formula  space group  system  theory  remark  result
NH₄Cu(NH₃)O(PO₄)  #4  -  ML-r2SCAN+U+rVV10  -  hole effective mass mh* 11 m_e
HgCd₂BeTe₄(112̄1) surface  #156  -  ML-RPBE  -  O adsorption energy (RPBE) 0.8 eV
amorphous Zn44Si29Ta20Al7 oxide  -  -  ML-r2SCAN with HSE06's shift  a learned potential made the glass; this method failed a lab check  estimated optical gap E_opt from Tauc extrapolation 4.8 eV
amorphous As29Si5Se53Te13  -  -  an ML model of a learned potential  -  density (d) 4.3 g/cc
Co4Sb6O19  Pnma  -  ML-r2SCAN  without LO-TO splitting  highest-frequency Γ mode without LO–TO splitting 811 1/cm
amorphous Hf45Y33Nb12Zr10 oxide  -  -  ML-r2SCAN with HSE06's shift  a learned potential made the glass; this method failed a lab check  estimated optical gap E_opt from Tauc extrapolation 4.6 eV
BaTa on amorphous Al2O3  -  -  ML-r2SCAN  a learned potential made the glass  unrelaxed work of adhesion 2.2 J/m²
Li2TeSeAs2  Cc  -  ML-r2SCAN+rVV10  -  electron effective mass 0.3 m_e
Fe2Se2(WSe3)  P21/c  (10-1) surface, from the bulk band edges  ML-r2SCAN+U  -  ionization potential (IP) 5.4 eV
cubic AgIn₅S₈  -  Pd_Ag, in the growth that favours it most  ML-r2SCAN with HSE06 band edges  further charges may be stable  defect formation energy at mid-gap 0.2 eV
C₁₅H₁₆INO₃  #146  -  ML-r2SCAN+U  -  G 4.2 GPa
LiScBPt  #5  -  ML-r2SCAN  -  incompressibility 109 GPa
AlGaP (Al fraction 0.5)–aluminum arsenide heterointerface, coherently strained to (110)-oriented AlAs₀.₂₅P₀.₇₅  -  -  ML-HSE06 + SOC  this method failed a lab check  Ev(Al₀.₅Ga₀.₅P) - Ev(AlAs) -0.3 eV
Al₀.₁₈₇₅Ga₀.₈₁₂₅As₀.₇₅Sb₀.₂₅–In₀.₃₇₅Al₀.₄₃₇₅Ga₀.₁₈₇₅P heterointerface, coherently strained to (001)-oriented GaAs  -  -  ML-HSE06 + SOC  this method failed a lab check  Ev(Al₀.₁₈₇₅Ga₀.₈₁₂₅As₀.₇₅Sb₀.₂₅) - Ev(In₀.₃₇₅Al₀.₄₃₇₅Ga₀.₁₈₇₅P) 1.0 eV
Ta₁₉.₈Al₈.₂Ti₃.₅O₆₈.₆ glass  -  -  ML-r2SCAN  a learned potential made the glass  static dielectric constant ε0 16
sodium chloride (100)/SrGa₂Te₄(010) heterostructure  -  -  ML-r2SCAN+rVV10 with HSE06 band edges  -  Ev(NaCl) - Ev(SrGa₂Te₄) -3.6 eV
Mn₂SnSb(101) surface  #62  -  ML-PBEsol  -  work function φ 4.5 eV
Ca₀.₅Pb₀.₅Zr₀.₂₅Hf₀.₇₅O₃–Ba₀.₅Ca₀.₅Zr₀.₂₅Hf₀.₇₅O₃ heterointerface, coherently strained to (001)-oriented Sr₀.₅Pb₀.₅Zr₀.₇₅Sn₀.₂₅O₃  -  -  an ML model of a dielectric-dependent hybrid + SOC  this method failed a lab check  Ev(Ca₀.₅Pb₀.₅Zr₀.₂₅Hf₀.₇₅O₃) - Ev(Ba₀.₅Ca₀.₅Zr₀.₂₅Hf₀.₇₅O₃) 1.4 eV
stack of two Cl monolayers  -  -  ML-r2SCAN+rVV10  this method failed a lab check  separation energy per unit area 0.25 J/m²
MgHgO₂  #166  -  ML-r2SCAN  -  directionally averaged lattice thermal conductivity κl at 300 K for a monoisotopic composition (Peierls–Boltzmann equation, r2SCAN) 23 W/(m K)
La6AsC2F4  P-3m1  (01-13) surface  ML-r2SCAN  -  work function φ 2.1 eV
SrZr₀.₂₅Sn₀.₇₅O₃–Sr₀.₅Ca₀.₅TiO₃ heterointerface, coherently strained to (001)-oriented PbTiO₃  -  -  an ML model of a dielectric-dependent hybrid + SOC  this method failed a lab check  Ev(SrZr₀.₂₅Sn₀.₇₅O₃) - Ev(Sr₀.₅Ca₀.₅TiO₃) -0.9 eV
GaAsP (P fraction 0.0625)–gallium arsenide heterointerface, coherently strained to (001)-oriented InP  -  -  ML-HSE06 + SOC  this method failed a lab check  Ev(GaAs₀.₉₃₇₅P₀.₀₆₂₅) - Ev(GaAs) 0.0 eV
RbBaBi(101̄0) surface  #189  -  ML-r2SCAN  -  ionization potential (IP) 2.3 eV
Im-3m Li(100) on I-42d CuInTe2(103)  -  -  ML-r2SCAN+rVV10 with HSE06 band edges  this method failed a lab check  n-type Schottky barrier 0.1 eV
Na4Bi2O5  Cc  -  ML-HSE06  -  estimated band gap 3.3 eV
In₀.₂₅Al₀.₇₅As₀.₆₈₇₅Sb₀.₃₁₂₅–InAlAs (In fraction 0.875) heterointerface, coherently strained to (001)-oriented InP  -  -  ML-HSE06 + SOC  this method failed a lab check  Ec(In₀.₈₇₅Al₀.₁₂₅As) - Ec(In₀.₂₅Al₀.₇₅As₀.₆₈₇₅Sb₀.₃₁₂₅) -0.9 eV
MgLiAl₂(100) surface  #123  -  ML-PBEsol  -  γ_surf 0.9 J/m²
La₂₁Nb₂Ni₇O₁₀(011) surface  #71  -  ML-r2SCAN  -  work function φ 2.6 eV
amorphous Ge7Sb8In4Se81  -  -  ML-r2SCAN+rVV10  a learned potential made the glass  E-modulus 15 GPa
Cu₂HgSiTe₄(001) with a TiRu(100) overlayer  -  -  ML-r2SCAN+rVV10  this method failed a lab check  work of separation per unit area 2.9 J/m²
HfSnW2N6  P4/mmm  -  ML-r2SCAN+rVV10  -  E_f -0.4 eV atom⁻¹